Estimated by a model fitted to DFT

Crystal	Functional	Remark	W_sep [J/m^2]
Ta2AlC(0001)/RbLuO2(10-14)	surrogate r2SCAN+rVV10	this method failed a lab check: work of separation	0.91
NbB(001)/La10Si8O3(10-10)	surrogate r2SCAN+rVV10	-	2.83
Ca(111) on CoSi(001) (FeSi structure)	surrogate r2SCAN+rVV10	this method has passed no lab check, and failed one on pairs that react	2.57
HfB2(10-11)/NiB(010)	surrogate r2SCAN+rVV10	-	3.55
P63/mmc Ti2AlC(0001) on R3c BiAlO3(11-20)	surrogate r2SCAN+rVV10	this method failed a lab check: work of separation	4.38
Nb2O5(100)/RhF3(01-12)	surrogate r2SCAN+rVV10	-	1.36
Fddd TiGe2(010) on Fm-3m CsF(100)	surrogate r2SCAN+rVV10	this method failed a lab check: work of separation	0.29
NiB(010)/BeO2H2(001)	surrogate r2SCAN+rVV10	this method failed a lab check: work of separation	0.32
YbIn(111)/rhombohedral Al2O3(01-12)	surrogate r2SCAN+rVV10	this method failed a lab check: work of separation	1.43
P4/mmm CoPt(100) on Pm-3m HoRh(110)	surrogate r2SCAN+rVV10	-	4.03
Pt3Sn(111)/rhombohedral MoB2-structured MoB2(10−14) interface	surrogate r2SCAN+rVV10	this method has passed no lab check, and failed one on pairs that react	3.45
LaS(100)/Cr2AlC(10-10)	surrogate r2SCAN+rVV10	-	1.31
Ru(10-10)/Ta2C(0001)	surrogate r2SCAN+rVV10	-	6.41
Mo2B(101)/PtTe2(0001)	surrogate r2SCAN+rVV10	-	2.15
Zr2InN(0001)/bcc W(110)	surrogate r2SCAN+rVV10	-	5.06
HfRu(100)/LaScO3(001)	surrogate r2SCAN+rVV10	this method failed a lab check: work of separation	2.59
Pd(100)/RbHoS2(11-20)	surrogate r2SCAN+rVV10	this method failed a lab check: work of separation	1.64
FeCo(110)/BeS(110)	surrogate r2SCAN+rVV10	this method failed a lab check: work of separation	1.52
Cr5B3(101)/CoAsS(010)	surrogate r2SCAN+rVV10	this method failed a lab check: work of separation	3.09
Au(100)/NaF(100)	surrogate r2SCAN+rVV10	this method failed a lab check: work of separation	0.42
P63/mmc Ti3AlC2(0001) on R-3m Ba2NF(0001)	surrogate r2SCAN+rVV10	this method failed a lab check: work of separation	1.53
Ti(10-10)/PdCoO2(01-15)	surrogate r2SCAN+rVV10	-	5.7
Be(0001)/NbTe4(100)	surrogate r2SCAN+rVV10	-	0.55
MgB2(10-11)/BaPdS2(110)	surrogate r2SCAN+rVV10	this method failed a lab check: work of separation	1.22